Surrogate-model predictions for materials that may not exist.

Formula & Symmetry & Case & Functional & E_vac − EF [eV] \\
\hline
C3 Hf4 Sn1 (101̄2) surface & P3̄m1 & - & ML-DFT (PBEsol) & 3.6 \\
Al2 Cu1 Ir1 (0001) surface & P3m1 & - & ML-DFT (PBEsol) & 4.5 \\
Au5 Cd1 Sc6 (021) surface & Cmmm & - & ML-r2SCAN meta-GGA & 3.3 \\
Au2 Ge5 La8 Rh3 S2 (105) surface & I4/mmm & - & ML-r2SCAN meta-GGA & 3.1 \\
Co1 Ge1 La3 (101̄1) surface & P3̄1c & - & ML-DFT (PBEsol) & 2.7 \\
Mg12Al5Cu2Ni4As6N4 & P4mm & (001) surface & ML-r2SCAN meta-GGA & 3.4 \\
Ba6 O12 Sc1 V2 (001) surface & C2/m & - & ML-r2SCAN meta-GGA & 1.8 \\
C2 Hf1 Te1 Zr2 (101̄2) surface & P6₃/mmc & - & ML-r2SCAN meta-GGA & 3.3 \\